1. La$_{3}$MgZn$_{2}$ [P4/mmm, tetragonal]: ML-DFT (r2SCAN) reflectance at 650 nm 60.9 %
2. La$_{2}$IrZn$_{3}$Ga$_{4}$ [P-4m2, tetragonal]: ML-DFT (r2SCAN) interband contribution to ε$_{2}$ at 1 eV 34.3